# Estimates from a network trained on simulations for materials that may not exist (not simulated directly)

a LuNb electrode on amorphous HfO2 was studied in ML-r2SCAN meta-GGA (remark: a learned potential made the glass; this method failed a lab check), where its effective work function (EWF) equals 3.3 eV.

Within ML-r2SCAN+rVV10, Ta7InSe2 (space group I-4m2, tetragonal) is found to have a B0 of 109 GPa.

Within ML-RPBE, CuGe2P3 (11-1) (space group Cc, monoclinic) is found to have an E_ads(H) from RPBE of -0.5 eV.

two-layer MoO2Cl2 was studied in ML-r2SCAN+rVV10 (remark: this method failed a lab check), where its separation work equals 0.20 J/m².

Ga6Hg5B4Te20 (space group P1) was studied in ML-r2SCAN meta-GGA, where its shear modulus of elasticity equals 18 GPa.

F_{S} in HfS2 (hafnium disulphide) (space group P63/mmc, hexagonal) was studied in ML-r2SCAN+rVV10 with HSE06 band edges (remark: further charges may be stable), where its transition level ε(+/0) measured from the VBM equals 1.8 eV.

Within ML-HSE06 hybrid DFT, Ca3CoBO6 (space group R-3c, rhombohedral) is found to have an electronic contribution to the dielectric constant of 3.9.

BaWO4 (barium tungstate) (space group Pbcm, orthorhombic) was studied in ML-r2SCAN meta-GGA, where its predicted electronic band gap equals 3.9 eV.

Rb3BeMoAsO8 (space group R3, rhombohedral) was studied in ML-r2SCAN meta-GGA, where its κL (avg., isotopically pure, 300 K, r2SCAN-BTE) equals 0.7 W m-1 K-1.

a-Na0.94P0.06O0.62 was studied in ML-r2SCAN with HSE06's shift (remark: a learned potential made the glass; this method failed a lab check), where its predicted Tauc gap equals 3.1 eV.

Within ML-r2SCAN+rVV10 with HSE06 band edges, P-3m1 La2O3(0001) on F-43m CdSe(110) is found to have a VBO (La2O3 − CdSe) of -1.1 eV.

Ba2SnGeO6 (space group Fm-3m) was studied in ML-r2SCAN, quasi-harmonic to first order, where its mean linear thermal expansion coefficient at room temperature from r2SCAN equals 10 10⁻⁶/K.

Within ML-r2SCAN+rVV10, Ba3CaEu2C2N (space group C2/m) is found to have a B0 of 21 GPa.

a CdSe/In0.75Al0.25As0.5P0.5 heterostructure, (001) orientation, at the in-plane lattice constant of GaSb was studied in ML-HSE06+SOC (remark: this method failed a lab check), where its VBO (CdSe − In0.75Al0.25As0.5P0.5) equals -0.6 eV.

MgB2C2N2 (10-12) (space group P-3m1, trigonal) was studied in ML-r2SCAN+rVV10, where its valence band maximum below the vacuum level equals 4.4 eV.

Within ML-r2SCAN meta-GGA, a-Ga0.58Hf0.19In0.16Zr0.07O1.63 (remark: a learned potential made the glass) is found to have a total dielectric constant (electronic + ionic) of 14.

Within ML-r2SCAN meta-GGA, NaSc(ON2)2 (21-34) (space group R-3m, rhombohedral) is found to have an E_surf of 0.4 J/m².

Within ML-RPBE, PdGa (111) (space group P4/mmm, tetragonal) is found to have an E_ads(C) from RPBE of 4.0 eV.

Within ML-r2SCAN meta-GGA, Fr3Na2H4PdAu3 (space group P4/mmm, tetragonal) is found to have a hole mass of 0.7 m₀.

a-Sb0.16B0.17Te0.32Se0.35 was studied in an ML model of a learned potential, where its specific mass equals 4.8 g/cc.

Within ML-r2SCAN+rVV10, a-As0.56Te0.44 (remark: a learned potential made the glass) is found to have an elastic modulus (E) of 21 GPa.

amorphous silicon aluminum oxynitride (Al/(Si+Al) = 0.36, N/(N+O) = 0.31) was studied in ML-r2SCAN+rVV10 (remark: a learned potential made the glass), where its elastic modulus (E) equals 142 GPa.

Within ML-DD-RSH-CAM, V_{F} in Cs2MgF4 (space group I4/mmm, tetragonal) (remark: further charges may be stable) is found to have a transition level ε(+/0) measured from the VBM of 8.2 eV.

LaAl3SiC4 (space group C2/m, monoclinic) was studied in ML-r2SCAN meta-GGA, where its electron effective mass m* equals 0.5 m₀.

Within ML-r2SCAN meta-GGA, RhZn8Si7Sb16 (001) (space group I-4, tetragonal) is found to have an E_surf of 0.6 J/m².

Nb2CSe2 (space group P-3c1, trigonal) was studied in ML-r2SCAN+rVV10, quasi-harmonic to first order, where its mean linear thermal expansion coefficient at room temperature from r2SCAN equals 9 10⁻⁶/K.

a Mg0.6875Hg0.3125S/AlSb0.125P0.875 heterostructure, (001) orientation, at the in-plane lattice constant of In0.6875Al0.3125P was studied in ML-HSE06+SOC (remark: this method failed a lab check), where its CBO (AlP0.875Sb0.125 − Hg0.3125Mg0.6875S) equals 0.2 eV.

Within ML-r2SCAN meta-GGA, Ca2Mg7AgPt2 (space group P63/mmc, hexagonal) is found to have a shear modulus of elasticity of 23 GPa.

The (105) surface of Ca3Zn4Ge4 (space group Immm) was studied in ML-r2SCAN meta-GGA, where its work function equals 3.8 eV.

amorphous S92Al8 oxide was studied in ML-r2SCAN meta-GGA (remark: a learned potential made the glass), where its ΔE_form equals -2.1 eV atom⁻¹.

Pnma Cd2GeAs4(100) on R-3m Tl2O(0001) was studied in ML-r2SCAN+rVV10 (remark: this method failed a lab check), where its interface separation energy equals 0.3 J/m².

V4BeC2 (space group Cmcm, orthorhombic) was studied in ML-r2SCAN meta-GGA, where its shear modulus of elasticity equals 143 GPa.